{"formula": "amorphous Te47Ni45Ta8 oxide", "xc": "ML-r2SCAN+rVV10", "remark": "a learned potential made the glass", "formation energy relative to the pure elements [eV/atom]": -1.50}
{"formula": "Np3TaSb2O15", "sg": "P213", "xc": "ML-DFT (r2SCAN)", "G [GPa]": 51}
{"formula": "RbAsBrCl3", "sg": "P-1", "case": "(011) surface, from the bulk band edges", "xc": "ML-hybrid DFT (HSE06)", "ionization potential [eV]": 7.02}
{"formula": "rhombohedral Cd13S12Te", "sg": "R-3", "xc": "ML-r2SCAN+rVV10", "electron effective mass m* [mₑ]": 0.145}